Estimates, from a fitted model

Columns: ML-estimated Debye temperature [K]; ML-estimated melting point T_m [K]; ML-estimated bulk modulus [GPa]
Cu0.29Pd0.71Te2 205 911 61
SmSi2Ru3 [P6/mmm, No. 191] 418 2148 178
Nb6FeTe2 312 1811 162
MnNiSe 265 1268 83
Rb2AlAu3 135 946 36.5
Mn0.04Cd0.96GeAs2 244 935 70
LiPPd2 249 1209 113
Ce(MgAg)2 193 930 51
In2Ti2O7 530 1795 207
TiHgPd2 210 1450 145
W0.96Pt0.04Te2 142 1406 37.1
Tb5Cd3 183 1302 51
BiAu [P21, No. 4] 119 694 63
Ag5Zr3 276 1463 112
BeCr3SbSe8 243 1219 49.8
Mn1.935Gd0.215Ir5B2 [P4/mbm] 304 1834 267
ErPtGe3 261 1450 115
SrSbNi 237 1368 58
Sc1.38Co0.62 252 1165 72
Lu2FeGa4Ge2 288 1220 94
Cs3Re2Br10O 104 679 11.2
Ba2H6ClO4I4 [C2, No. 5] 163 659 20.9
Ni5.94Pd0.06W6C 409 1983 332
Te0.06Li0.94 300 547 14.3
Sc6BiO4 421 2214 129
KEuFe4P4 358 1479 65
CsMg2In2AsSe7 173 1036 22.3
W5GeB2 404 2577 321
Hg2Sb2Se7 149 737 26.3
OCoSb [F-43m, No. 216] 405 1402 145
Sr2Ba2P2O 250 1629 48.7
SrCoSn2As3 242 1159 57